Crystal; Symmetry; Case; Method; Remark; Result
strontium gallium aluminum telluride Sr₂GaAlTe₅; Cmc2₁, #36; Mg_Ga defect; ML-r²SCAN+rVV10 with HSE06 band edges; further charges may be stable; charge-state transition level (0/−) referenced to the VBM 0.1 eV
lutetium iron oxide LuFe₂O₄; Pm, #6; -; ML-r²SCAN+U and HSE06; -; total (electronic + ionic) dielectric constant 25
K₆Hf₃Sc₆P₄O₂₈; P1, #1; -; ML-r²SCAN; -; hole effective mass 14 mₑ
La-Pd-Pt-Au compound La₂PdPtAu; C2/c, #15; -; ML-r²SCAN; -; G-modulus 22 GPa
HCl; Cmc2₁, #36; -; ML-r²SCAN+rVV10; without LO-TO splitting; highest Γ-point phonon frequency 2232 1/cm
amorphous Ta₂O₅–SiO₂–BaO (51.5 mol% Ta₂O₅, 25.8 mol% SiO₂, 22.7 mol% BaO); -; -; ML-r²SCAN with HSE06's shift; "a learned potential made the glass; this method failed a lab check"; estimated E_Tauc 4.8 eV
BiRu on Al₂O₃; -; -; ML-r²SCAN; a learned potential made the glass; work of separation with slabs frozen at the interface geometry 0.1 J/m2
amorphous Si₂₀As₄₄S₃₆ (at.%); -; -; an ML model of a learned potential; -; mass density ρm 2.9 g/cc